Formula & Space group & Method & Result \\
\hline
PbSn2Te3 & Cmc21 & ML-r²SCAN+rVV10 & hole mass 0.33 m_e \\
C12H8Cl5NO & P-1 & ML-r²SCAN+rVV10 & hole mass 8.6 m_e \\
CeYBr5 & P21/m & ML-r²SCAN+rVV10 & hole mass 5.1 m_e \\
Tl3Ga2I9 & R-3c & ML-r²SCAN+U+rVV10 & hole mass 1.57 m_e \\
Sr3Ga4O9 & Pbca & ML-r2SCAN & hole mass 18.3 m_e \\
BaSr2In2O6 & I4/mmm & ML-r2SCAN & hole mass 0.94 m_e \\
K2MgP2S7 & P-1 & ML-r²SCAN+rVV10 & hole mass 2.45 m_e \\
Li3Sr3La5O12 & Pm & ML-r2SCAN & hole mass 3.04 m_e \\
Ba6Nd6Mg3Ti9V4O46 & R3 & ML-r2SCAN & hole mass 3.8 m_e \\
K2CdSrF6 & Fm-3m & ML-r²SCAN+U & hole mass 2.00 m_e \\
C9H13Cl2N3O4PtTa & P-1 & ML-r²SCAN+rVV10 & hole mass 16.3 m_e \\
Ca3SO6 & R-3 & ML-r²SCAN+rVV10, without spin-orbit coupling, averaged at 300 K, over all directions & mean hole mass 4.8 mₑ \\
Si6B7P7H36 & R3m & ML-r2SCAN & hole mass 5.3 m_e \\
NaBaHgSb & P4/nmm & ML-r2SCAN & hole mass 0.34 m_e \\
NiHf3S6 & R3 & ML-r2SCAN & hole mass 0.91 m_e \\
BeY2S4 & C2/m & ML-r2SCAN & hole mass 0.90 m_e \\
ScSF & R-3m & ML-r2SCAN & hole mass 0.83 m_e \\
C6H4BF3N2Se & P-1 & ML-r²SCAN+rVV10 & hole mass 2.71 m_e \\
Ca3CuNi2(AsO4)4 & C2/c & ML-r²SCAN+U & hole mass 14.1 m_e \\
TeO2Br2 & Fdd2 & ML-r²SCAN+rVV10 & hole mass 2.98 m_e \\
Al2PBr3 & I-42d & ML-r2SCAN & hole mass 2.08 m_e \\
K2Cd2IrO6 & C2/m & ML-r2SCAN & hole mass 3.9 m_e \\
KLi8NS3 & Pm-3m & ML-r2SCAN & hole mass 1.58 m_e \\
Ca6Mn3Fe6Se4S2O9 & Ibam & ML-r2SCAN & hole mass 5.5 m_e \\
Cs3CdTe3 & P-1 & ML-r²SCAN+rVV10 & hole mass 3.10 m_e \\
AgPH2S4 & P1 & ML-r²SCAN+rVV10 & hole mass 2.10 m_e \\
K2HgRaAs2 & P-4m2 & ML-r²SCAN+rVV10 & hole mass 0.65 m_e \\
C4H14Al2N2O10V2 & P21/c & ML-r²SCAN+rVV10 & hole mass 8.3 m_e \\
LaBrClF & R3m & ML-r²SCAN+rVV10 & hole mass 2.18 m_e \\
C30H28Cl2N4O2Pt & P-1 & ML-r²SCAN+rVV10 & hole mass 14.7 m_e \\
LiRbRuCl6 & P312 & ML-r²SCAN+rVV10 & hole mass 10.3 m_e \\
C4H7AsO2Mo2 & P-1 & ML-r²SCAN+rVV10 & hole mass 8.6 m_e \\